Neural-network predictions for real and hypothetical materials.

[ML-r²SCAN] CrPt₃/AlGaAs₂(001) contact: interface energy = 0.10 J/m²
[ML-r²SCAN] Ba3Ag2Sn2 (space group C2/m), (10-1) surface: work function = 2.55 eV